the orthorhombic HoCuS₂(100) surface (space group Pnma) (from the bulk band edges) was studied in ML-r²SCAN (remark: 4f levels left out), where its ionization energy equals 5.79 eV. Within ML-r²SCAN, the tetragonal BiGa₂S₄(110) surface (space group P4/nnc) (from the bulk band edges) is found to have an ionization energy of 5.57 eV. Within ML-HSE, the (211) surface of BaSrSn (space group F-43m) (from the bulk band edges) is found to have an ionization energy of 2.92 eV. The (001) surface of Cu2CdSnSeS3 (space group Cmm2) (from the bulk band edges) was studied in ML-HSE, where its ionization energy equals 5.48 eV. Within ML-HSE, the monoclinic K₂PbNpS₄(001) surface (space group P2/m) (from the bulk band edges) is found to have an ionization energy of 3.15 eV. Within ML-HSE, the trigonal Ba₃SrP₄O₁₄(112̄0) surface (space group P3̄) (from the bulk band edges) is found to have an ionization energy of 7.19 eV. Within ML-HSE, the triclinic MgRuCl₆(010) surface (space group P1̄) (from the bulk band edges) is found to have an ionization energy of 7.94 eV. the cubic MgCd₇Se₈(110) surface (space group F4̄3m) (from the bulk band edges) was studied in ML-HSE, where its ionization energy equals 6.40 eV. the cubic BaTe(210) surface (space group Fm3̄m) (from the bulk band edges) was studied in ML-HSE, where its ionization energy equals 4.78 eV. Within ML-HSE, the (010) surface of Y6O8(O2) (space group C2/m) (from the bulk band edges) is found to have an ionization energy of 5.35 eV. Within ML-HSE, the monoclinic Na₇AgPd₄Te₇Se(111) surface (space group Cm) (from the bulk band edges) is found to have an ionization energy of 4.62 eV. the orthorhombic HfMg₂Sc₂SnO₉(001) surface (space group Pmm2) (from the bulk band edges) was studied in ML-r2SCAN+U, where its ionization energy equals 7.02 eV. Within ML-HSE, the orthorhombic Ra(OH)Cl(100) surface (space group Pnma) (from the bulk band edges) is found to have an ionization energy of 6.90 eV. Within ML-r²SCAN, the (100) surface of Ca2Hf3O8 (space group C2/m) (from the bulk band edges) is found to have an ionization energy of 4.48 eV. Within ML-HSE, the trigonal BiZrTaO₆(101̄0) surface (space group P3̄1c) (from the bulk band edges) is found to have an ionization energy of 5.89 eV. The (112) surface of YBi2O4F (space group P4/mmm) (from the bulk band edges) was studied in ML-HSE, where its ionization energy equals 6.16 eV. Within ML-HSE, the orthorhombic AgPdAlO₄(110) surface (space group Imma) (from the bulk band edges) is found to have an ionization energy of 6.27 eV. the triclinic Cs₃YbMgGeF₁₂(111) surface (space group P1̄) (from the bulk band edges) was studied in ML-r²SCAN, where its ionization energy equals 6.32 eV. Within ML-HSE, the orthorhombic Na₂Zr(SeO₃)₂F₂(010) surface (space group Cmce) (from the bulk band edges) is found to have an ionization energy of 6.95 eV. Within ML-HSE, the monoclinic K₂NpO₂Cl₄(401) surface (space group C2/m) (from the bulk band edges) is found to have an ionization energy of 7.76 eV. Within ML-HSE, the triclinic MgP₁₀(011) surface (space group P1̄) (from the bulk band edges) is found to have an ionization energy of 5.44 eV. Within ML-HSE, the β-BiTaO₄(011) surface (from the bulk band edges) is found to have an ionization energy of 7.22 eV. the rhombohedral RbLuS₂(101̄4) surface (space group R3̄m) (from the bulk band edges) was studied in ML-r2SCAN+rVV10, where its ionization energy equals 4.75 eV. Within ML-r2SCAN+rVV10, the trigonal Fr₃Bi₂Br₉(0001) surface (space group P3̄m1) (from the bulk band edges) is found to have an ionization energy of 6.24 eV.